Values estimated by a neural network for materials that may not exist (not first-principles results)

1. silicon germanium zirconium oxide glass (Ge/(Si+Ge+Zr) = 0.34, Zr/(Si+Ge+Zr) = 0.22): ML-r2SCAN with HSE06's shift (remark: a learned potential made the glass; this method failed a lab check) refractive index n at λ = 633 nm 1.655